{"compound": "MgW4O12", "space_group": "P1, #1", "method": "ML-r2SCAN+U", "hole mass [m₀]": 1.23}